# Learned estimates of DFT results for possibly hypothetical materials

| Compound | Functional | Remark | Young's modulus [GPa] |
|---|---|---|---|
| amorphous silicon-arsenic-tellurium-sulfur (9 at.% Si, 3 at.% As, 66 at.% Te and 22 at.% S) | ML-r2SCAN+rVV10 | a learned potential made the glass | 17.7 |
| a-SnS3 | ML-r2SCAN+rVV10 | a learned potential made the glass | 20.8 |
| amorphous Ti66N14Bi15Nb5 oxide | ML-r2SCAN+rVV10 | a learned potential made the glass | 96 |
| amorphous La18Sb53S29 | ML-r2SCAN+rVV10 | a learned potential made the glass | 36.6 |
| amorphous potassium-germanium-antimony-tellurium (5 at.% K, 7 at.% Ge, 51 at.% Sb and 37 at.% Te) | ML-r2SCAN+rVV10 | a learned potential made the glass | 24.6 |
| amorphous germanium-silicon-tellurium-selenium (46 at.% Ge, 14 at.% Si, 23 at.% Te and 17 at.% Se) | ML-r2SCAN+rVV10 | a learned potential made the glass | 39.4 |
| a-Ga31.7Si6.9O61.4 | ML-r2SCAN+rVV10 | a learned potential made the glass | 100 |
| a-Y40.9Lu4.5O27.3N27.3 | ML-r2SCAN+rVV10 | a learned potential made the glass | 103 |
| a-In18.4Si10.8Zn10.8O60 | ML-r2SCAN+rVV10 | a learned potential made the glass | 92 |
| a-Ge15.1Ti12.7La6.5O65.6 | ML-r2SCAN+rVV10 | a learned potential made the glass | 83 |
| amorphous Al85Co15 oxide | ML-r2SCAN+rVV10 | a learned potential made the glass | 158 |
| amorphous Si50In50 oxide | ML-r2SCAN+rVV10 | a learned potential made the glass | 83 |